Estimated by a model fitted to DFT

Within ML-r2SCAN+rVV10, Pm-3m ScF3(110) on Pm-3m CsAu(110) is found to have a work of separation per unit area of 0.51 J m-2.

Within ML-r2SCAN+rVV10, a film of cubic KMnF3(100) on orthorhombic Sr3Sn2O7(100) is found to have a work of separation per unit area of 2.14 J m-2.

a film of trigonal Ti3O(0001) on trigonal MgAl2C2(0001) was studied in ML-r2SCAN+rVV10 (remark: this method failed a lab check: work of separation), where its work of separation per unit area equals 2.64 J m-2.

P63/mmc Tm(0001) on P63/mmc AlTi4N3(0001) was studied in ML-r2SCAN+rVV10, where its work of separation per unit area equals 3.47 J m-2.

a film of cubic ScPt(111) on cubic VH2(111) was studied in ML-r2SCAN+rVV10, where its work of separation per unit area equals 2.28 J m-2.

Within ML-r2SCAN+rVV10, a film of cubic VH2(111) on cubic Mo3Ga(100) is found to have a work of separation per unit area of 3.15 J m-2.

a film of hexagonal AlN(11-20) on trigonal HfSe2(0001) was studied in ML-r2SCAN+rVV10, where its work of separation per unit area equals 0.36 J m-2.

Within ML-r2SCAN+rVV10, a film of cubic LaPb3(110) on tetragonal CuAu(001) is found to have a work of separation per unit area of 2.32 J m-2.

a film of cubic SrF2(110) on tetragonal K2MgH4(001) was studied in ML-r2SCAN+rVV10, where its work of separation per unit area equals 0.57 J m-2.

Within ML-r2SCAN+rVV10, Pnnm CuSe2(101) on P63mc KSnAs(10-10) (remark: this method failed a lab check: work of separation) is found to have a work of separation per unit area of 0.78 J m-2.

Within ML-r2SCAN+rVV10, a film of cubic Al(111) on cubic Na(110) is found to have a work of separation per unit area of 0.91 J m-2.

Within ML-r2SCAN+rVV10, Pmmn Cu3Al(100) on F-43m GaN(110) (remark: this method failed a lab check: work of separation) is found to have a work of separation per unit area of 2.15 J m-2.

Within ML-r2SCAN+rVV10, Fm-3m LaMg3(110) on Fm-3m Cu(100) is found to have a work of separation per unit area of 2.6 J m-2.

Within ML-r2SCAN+rVV10, a film of hexagonal Sr(10-11) on cubic NiO(100) (remark: this method failed a lab check: work of separation) is found to have a work of separation per unit area of 0.72 J m-2.

Within ML-r2SCAN+rVV10, a film of cubic HfRu(100) on rhombohedral Ti8C5(01-15) is found to have a work of separation per unit area of 4.89 J m-2.

Within ML-r2SCAN+rVV10, a film of tetragonal TaRu(110) on monoclinic Sr2Ru3O10(10-1) is found to have a work of separation per unit area of 5.15 J m-2.